# Predictions of a model fitted to DFT for real and hypothetical materials (not first-principles results)

Calculations on Seᵢ diffusion in CaCd₇Se₈ (F-43m) (path: the easiest) with ML-r2SCAN+rVV10 on a learned potential's paths yield a migration energy of 0.30 eV.